These calculated values have been blurred a little, so none is exact

α-Al2O3 in R-3c, C on Al's site next to a vacancy of Al by approximate HSE06 (remark: C_Al–v_Al(-5) may not be converged; the host may rearrange around C_Al–v_Al(-7); C_Al–v_Al(-7) may not be converged) -> transition level above valence band (-5/-7) 7.25 eV
polar orthorhombic HfO2, Sr at a Hf site by approximate HSE06 -> 0/-2 thermodynamic level (from VBM) 1.4 eV